Wherever a method is named below, the value is a machine-learned estimate of what it would give, not a calculation or measurement. Some random noise has been added.

Q: What is the ML-estimated hybrid DFT (HSE06) defect binding energy (pair and separate parts all uncharged, positive means bound) for a defect pair in 1L-WSe2 with an added cobalt atom on top of the layer next to substitutional sulfur on the Se site? A: about 0.44 eV.
ML-estimated hybrid DFT (HSE06) puts the association energy for neutral pair from neutral constituents (isolated defects minus complex) for Bi on Ce's site next to interstitial C in ceria (CeO2) (Fm-3m) at 2.7 eV.
Based on ML-estimated hybrid DFT (HSE06), the complex binding energy (> 0 is attractive) for neutral defects for the S–Na complex (SF–NaCa) in cubic calcium difluoride (Fm-3m, No. 225) is estimated at 2.4 eV.
If ML-estimated hybrid DFT (HSE06) is used for the (Si(O)–Se(O)) defect complex in ferroelectric orthorhombic hafnium oxide, the resulting pairing energy for neutral pair from neutral constituents (isolated defects minus complex) is 0.0 eV.
Going by ML-estimated hybrid DFT (HSE06), the E$_b$ for neutral pair from neutral constituents (positive if bound) for the (Co$_{Ti}$ + Ni$_{i}$) complex in anatase (titanium(IV) oxide) should be 3.6 eV.
For interstitial Cu adjacent to substitutional C on the O site in cassiterite (SnO2), the ML-estimated hybrid DFT (HSE06) binding energy (positive if they attract) (between neutral defects) is about 2.4 eV.
Density functional theory with ML-estimated hybrid DFT (HSE06) puts the binding energy of the complex for neutral pair from neutral constituents (positive means attraction) for Si on O's site next to interstitial N in alpha-SnO (P4/nmm) at 2.45 eV.
Checked the ML-estimated hybrid DFT (HSE06) association energy for neutral defects (positive if bound) for Ti on Hf's site next to interstitial Cu in HfSiO4 (I41/amd) and got 1.5 eV.
With ML-estimated hybrid DFT (HSE06), the E$_{bind}$ (neutral defects, positive means attraction) for a defect pair of Ag at an interstitial site and Cu at an interstitial site ($\mathrm{Ag_{i}}$–$\mathrm{Cu_{i}}$) in HZO (No. 7, ordered alloy) is 0.6 eV.
ML-estimated hybrid DFT (HSE06) puts the binding energy for neutral pair from neutral constituents (energy released on pairing) for a pair made of an interstitial Ta atom and an interstitial Nb atom (Taᵢ–Nbᵢ) in ceria (CeO₂) at about 0.3 eV.
For the O-N pair (O_P–N_i) in zinc-blende gallium phosphide (F-43m), the binding energy (positive if they attract) (between neutral defects) expected from ML-estimated hybrid DFT (HSE06) is about 2.1 eV.
Note on P-site As adjacent to In-site La in ZB InP: E_bind (> 0 is attractive) for neutral defects with ML-estimated hybrid DFT (HSE06) is 0.4 eV.
In this work, the binding energy (neutral pair from neutral constituents, positive if bound) for the Ptᵢ–Ge_{Ga} pair in CuAu-I ordered InGaAs₂ (alloy in an ordered configuration) at the ML-estimated hybrid DFT (HSE06) level is 0.2 eV.
Property: defect-pair binding energy; system: a vacancy on the Se sublattice immediately neighbouring an extra cobalt atom on the monolayer in 1L-WSe2 (remark: all defects neutral); ML-estimated hybrid DFT (HSE06) value: 2.8 eV.
Going by ML-estimated hybrid DFT (HSE06), the association energy (> 0 is attractive) for neutral pair from neutral constituents for Cr on Mg's site next to interstitial Nb in MgO (Fm-3m) should be about 5.3 eV.
The short answer is that the ML-estimated hybrid DFT (HSE06) E_bind for neutral defects (positive if bound) for the complex formed by Se-site H and Se-site F (H_Se–F_Se) in 2H-WSe2 (P63/mmc, hexagonal) is 0.68 eV.
